Neural-network predictions for known or invented materials.

amorphous Sn44Ge32In24 oxide by ML-r2SCAN+rVV10 (remark: a learned potential made the glass) -> formation energy relative to the pure elements -1.7 eV atom⁻¹
glassy hafnium zirconium oxynitride (Zr/(Hf+Zr) = 0.48, N/(N+O) = 0.27) by ML-r2SCAN+rVV10 (remark: a learned potential made the glass) -> formation energy relative to the pure elements -3.1 eV atom⁻¹
amorphous Ge32Ti28Ba25Si15 oxide by ML-r2SCAN+rVV10 (remark: a learned potential made the glass) -> formation energy relative to the pure elements -2.8 eV atom⁻¹
glassy Zr$_{0.19}$Ta$_{0.07}$Si$_{0.61}$B$_{0.13}$ by ML-r2SCAN meta-GGA (remark: a learned potential made the glass) -> formation energy relative to the pure elements -0.1 eV atom⁻¹
amorphous Al2O3/Ga2O3-doped ZnO (7.9 mol% Al2O3 and 5.1 mol% Ga2O3) by ML-r2SCAN+rVV10 (remark: a learned potential made the glass) -> formation energy relative to the pure elements -1.9 eV atom⁻¹
glassy Si$_{0.54}$Y$_{0.19}$La$_{0.17}$Zr$_{0.1}$O$_{1.82}$ by ML-r2SCAN+rVV10 (remark: a learned potential made the glass) -> formation energy relative to the pure elements -3.4 eV atom⁻¹
amorphous Ge40Sb7Se29Te24 by ML-r2SCAN+rVV10 (remark: a learned potential made the glass) -> formation energy relative to the pure elements 0.0 eV atom⁻¹
glassy Zr$_{0.77}$Mg$_{0.23}$O$_{1.77}$ by ML-r2SCAN+rVV10 (remark: a learned potential made the glass) -> formation energy relative to the pure elements -3.5 eV atom⁻¹